- In1 S6 Sc3 (space group #146), Sr_{Sc}: ML-HSE06 hybrid DFT (remark: further charges may be stable) acceptor ionization energy (0/-) 0.17 eV
- interface between GaPd and amorphous Al2O3: ML-r2SCAN meta-GGA (remark: a learned potential made the glass; this method failed a lab check) WF_eff 4.25 eV